ErSi/AlGaN₂(101̄0) metal-semiconductor junction / ML-r2SCAN / areal energy density of the interface 0.86 J/m2
Mo₂N/CdSe(0001̄) metal-semiconductor junction / ML-r2SCAN / areal energy density of the interface 0.91 J/m2
TiN/InAlP₂(001) metal-semiconductor junction / ML-r2SCAN / areal energy density of the interface 1.54 J/m2
Sr/In₂AsP(110) metal-semiconductor junction / ML-r2SCAN / areal energy density of the interface -2.81 J/m2
Li/AlN(0001) metal-semiconductor junction / ML-r2SCAN / areal energy density of the interface 1.26 J/m2
Hf₄CuSi₄/BAs(001) metal-semiconductor junction / ML-r2SCAN / areal energy density of the interface 0.99 J/m2
Ni₂In/InAlP₂(110) metal-semiconductor junction / ML-r2SCAN / areal energy density of the interface 0.18 J/m2
CuS on ZnO(10-10) / ML-r2SCAN / areal energy density of the interface 1.21 J/m2